A fitted model's guesses for materials that may not exist (not first-principles results):

formula, space group, system, theory, remark, result
Cl6Pb2V, No. 148, -, ML-r²SCAN+U+rVV10, -, hole mass 13.0 m0
Ca2Mn(TeO4)2, C2/m, "(001) surface, from the bulk band edges", ML-HSE06, -, VBM depth below vacuum 5.73 eV
Pu, No. 229, dilute Nb impurity, ML-r²SCAN, -, solution energy E_sol (elemental solute reference) 0.69 eV
FeZr(PO4)2, P21/m, -, ML-r²SCAN+U and HSE06, -, electronic part of the relative permittivity (εel) 3.01
amorphous Co67B28P5, -, -, ML-r²SCAN, a learned potential made the glass, density (d) 7.93 g cm⁻³
Ni (001) bonded to N-terminated Ta2N (11−21), -, -, ML-r²SCAN+rVV10, this method failed a lab check, ideal work of separation 3.36 J m⁻²
amorphous Ni52Ta30Ti18 oxide, -, -, ML-r²SCAN, a learned potential made the glass, total dielectric constant (electronic + ionic) 17.8
Na3NbNd, No. 129, -, ML-r²SCAN, 4f levels left out, predicted energy gap 0.00 eV
antifluorite Rh2P (110) on cubic LaSe (100), -, -, ML-r²SCAN+rVV10, this method failed a lab check, ideal work of separation 2.22 J m⁻²
barium tetragermanate-type BaO9Si4, No. 150, "point defect Sb_{Si}, under the most favorable growth conditions for the defect", ML-r²SCAN with HSE06 band edges, further charges may be stable, ΔHf (EF = E_VBM + Eg/2) 1.27 eV
MgRh2Sn2(310), No. 127, -, ML-r²SCAN, -, chlorine adsorption energy calculated with the r²SCAN functional -1.63 eV
Ta (110) bonded to ThO2 (111), -, -, ML-r²SCAN+rVV10 with HSE06 band edges, -, φBn 1.75 eV